Estimated by a model fitted to DFT

| Crystal | Symmetry | System | Theory | Remark | Result |
|---|---|---|---|---|---|
| diamond cubic Si | Fd-3m | P on Si's site next to interstitial Si | surrogate hybrid DFT (HSE06) | - | pairing energy (P_Si^{+} + Si_i^{2+} -> (P_Si–Si_i)^{3+}, isolated defects minus complex) -0.72 eV |
| 4H-silicon carbide | P6_3mc, hexagonal | C-vacancy-assisted migration of C-site Ru, -1 charge state | ML-DFT (r2SCAN) | - | migration barrier 4.03 eV |
| wurtzite zinc oxide | - | N-Cr pair (N_O–Cr_i) | estimated hybrid DFT (HSE06) | - | pairing energy (neutral defects, isolated defects minus complex) 2.03 eV |
| alpha-quartz silica | - | P-N pair (P_Si–N_i) | estimated hybrid DFT (HSE06) | shallow levels aren't counted | (0/2-) thermodynamic transition level above the valence band edge 6.94 eV |
| alpha-SnO | P4/nmm | C on O's site next to K on Sn's site | ML-estimated hybrid DFT (HSE06) | - | pairing energy (n-type limit, E_F = E_c, isolated defects minus complex) -0.12 eV |
| 2H-MoS2 | P63/mmc | Re on Mo's site next to Re on Mo's site | ML-estimated hybrid DFT (HSE06) | shallow levels aren't counted | (+/0) thermodynamic transition level above the valence band edge 0.77 eV |
| wurtzite beryllium oxide | - | Ge-Hf pair (Ge_Be–Hf_Be) | ML-estimated hybrid DFT (HSE06) | shallow levels aren't counted | (4+/2+) thermodynamic transition level above the valence band edge 3.6 eV |
| tetragonal rutile tin dioxide | - | Nb-Ti pair (Nb_Sn–Ti_Sn) | ML-predicted hybrid DFT (HSE06) | - | pairing energy (Nb_Sn^{+} + Ti_Sn^{0} -> (Nb_Sn–Ti_Sn)^{+}, isolated defects minus complex) 0.17 eV |
| bixbyite indium oxide | Ia-3, cubic | Si-Co pair (Si_In–Co_i) | ML-predicted hybrid DFT (HSE06) | - | pairing energy (neutral defects, isolated defects minus complex) 0.16 eV |
| theta-alumina | - | vacancy-C pair (V_Al–C_i) | ML-estimated hybrid DFT (HSE06) | shallow levels aren't counted | (3-/5-) thermodynamic transition level above the valence band edge 6.35 eV |
| Si2N2O | Cmc21 | W on Si's site next to a vacancy of O | ML-estimated hybrid DFT (HSE06) | - | pairing energy (W_Si^{+} + V_O^{0} -> (W_Si–V_O)^{+}, isolated defects minus complex) 1.61 eV |
| α-quartz germanium dioxide | P3_121, trigonal | Al-S pair (Al_Ge–S_O) | estimated hybrid DFT (HSE06) | - | pairing energy (Al_Ge^{-} + S_O^{0} -> (Al_Ge–S_O)^{-}, isolated defects minus complex) 0 eV |